Task: estimate the ML-r2SCAN meta-GGA result for Ti6GeTe2 in No. 189.
Answer: formation energy -0.57 eV per atom

Task: estimate the ML model of a dielectric-dependent hybrid with spin–orbit coupling result for β-Al0.25Ga1.75O3/β-Sc2O3 on β-Ga2O3(001) (remark: this method failed a lab check).
Answer: hole barrier from the first layer into the second 0.01 eV

Q: What does ML-r²SCAN+rVV10 give for C16H16BrNO in P21?
A: The hole mass is 8.8 m_e.

Q: What does ML-r2SCAN meta-GGA give for Cu3SeCl2 in Imm2?
A: The shear modulus is 13.6 GPa.

Task: estimate the ML model of the study of a defect (r²SCAN+rVV10, against HSE06's band edges) result for a Hf_Sn center in Ca2SnS4 in No. 63 (remark: further charges may be stable).
Answer: defect's formation energy in mid-gap, under the growth that favours it 0.64 eV

Q: What does ML-DD-RSH-CAM give for a V_O center in Bi4Nb2O11 in No. 2 (remark: further charges may be stable)?
A: The transition level above valence band (+1/0) is 3.52 eV.

Q: What does ML-r2SCAN meta-GGA give for amorphous SiO2/HfO2 with a mixed-oxide dipole layer (75% Te, 25% Nb) (remark: a learned potential made the glass; this method failed a lab check; the HfO2 is largely crystalline)?
A: The threshold shift is -0.803 V.

Task: estimate the ML-r²SCAN+U result for SnV2F6 in C2/m.
Answer: bulk modulus 45.4 GPa

Q: What does ML-r2SCAN meta-GGA give for a (100) slab of magnesium oxide?
A: The ionization energy is 5.38 eV.

Task: estimate the ML-r2SCAN meta-GGA result for EuAlTeO6 in No. 163.
Answer: mean lattice thermal conductivity with one isotope of each element at 300 K by the Boltzmann equation in r2SCAN 9.0 W/(m K)

Q: What does ML-r2SCAN meta-GGA give for KSr8Tl3Ru4O24 in No. 12?
A: The hole mass is 7.1 m_e.

Task: estimate the ML-r2SCAN meta-GGA result for amorphous Sb95Sc5 oxynitride with 22% N (remark: a learned potential made the glass).
Answer: formation energy -1.42 eV/atom

Task: estimate the ML-r²SCAN with HSE06 band edges result for a V_Ca center in CaZrSe2SO12 in No. 164 (under the most favorable growth conditions for the defect) (remark: further charges may be stable).
Answer: formation energy with Fermi level in mid gap 1.58 eV

Task: estimate the ML-r2SCAN meta-GGA result for amorphous Hf0.57Ti0.31Ba0.12O1.88 (remark: a learned potential made the glass).
Answer: static dielectric constant 19.7

Q: What does ML-r2SCAN meta-GGA give for MgCuZn3 in No. 63?
A: The estimated band gap is 0.00 eV.

Q: What does ML-r²SCAN with hybrid band edges give for amorphous La0.7Y0.3O1.29N0.14 in contact with InP (remark: a learned potential made the glass; this method failed a lab check)?
A: The electron barrier is 2.04 eV.

Q: What does ML-r²SCAN+rVV10 give for amorphous W0.34B0.25Hf0.21Nb0.2O2.315 (remark: a learned potential made the glass)?
A: The density is 5.08 g/cm³.

Task: estimate the ML-r2SCAN meta-GGA result for Ga4Zn3 in No. 71.
Answer: formation energy 0.12 eV per atom

Task: estimate the ML-r²SCAN+rVV10 result for a (110) slab of Cs2Ca3In2Sb8 in No. 129.
Answer: surface energy 0.48 J/m²

Task: estimate the ML-r2SCAN meta-GGA result for Dy2Mo3O12 in No. 60.
Answer: formation energy -2.75 eV per atom

Q: What does ML-r2SCAN meta-GGA give for Mg2Y on GaN(000-1)?
A: The interface energy is -0.64 J/m².

Task: estimate the ML-r2SCAN meta-GGA result for a V_Ca[0] center in Sr3Ca2Mg4 in No. 164 (Ca-rich).
Answer: formation energy 1.14 eV

Task: estimate the ML-r²SCAN+rVV10 result for amorphous Nb48C42H10 at 2.543 g/cm³ (remark: a learned potential made the glass).
Answer: formation energy -0.05 eV/atom

Q: What does ML-r2SCAN meta-GGA give for a neutral Sc vacancy in ScIr2 in I4/mmm (Sc-rich)?
A: The formation energy is 4.42 eV.

Q: What does ML-r2SCAN meta-GGA give for a (100) slab of Sr3Ag2Zn2 in No. 12?
A: The surface energy is 0.57 J/m².

Task: estimate the ML-HSE06 hybrid DFT result for a (011) slab of BaVSe4 in No. 2 (from the bulk band edges).
Answer: ionization energy 5.40 eV

Q: What does ML-r²SCAN+rVV10 give for amorphous Si0.6B0.22Ca0.12La0.06O1.74 (remark: a learned potential made the glass)?
A: The Young's modulus is 57 GPa.

Q: What does ML-r²SCAN+rVV10 give for Fm-3m KH(100) on F-43m GaP(110) (remark: this method failed a lab check)?
A: The work of separation is 0.42 J/m².

Task: estimate the ML-DFT (PBEsol) result for a (100) slab of Rb4La2BiSbF16 in No. 1.
Answer: surface energy 0.29 J/m²

Q: What does ML-RPBE give for a (2-1-11) slab of MnZn2FeGe2 in No. 153?
A: The adsorption energy of CO by RPBE is -1.32 eV.

Task: estimate the ML-r²SCAN+rVV10 with HSE06 band edges result for BiOI monolayer supported on NbN(100) (remark: this method failed a lab check).
Answer: electron barrier -0.77 eV

Task: estimate the ML-r2SCAN meta-GGA result for Bi2TaO5F in No. 29.
Answer: estimated band gap 2.98 eV